# Approximate values from a learned model

ML-r2SCAN run on CaThMgTa2GaIr2 [Imm2] finished: reflectance (650 nm) = 52 %
ML-r2SCAN run on Y5Si10Pd12Pt8 [#129] finished: reflectance (650 nm) = 52 %
ML-r2SCAN run on Ca2Au5Sn [I4mm] finished: reflectance (650 nm) = 73 %
ML-r2SCAN run on Cu4In5Si [#12] finished: reflectance (650 nm) = 77 %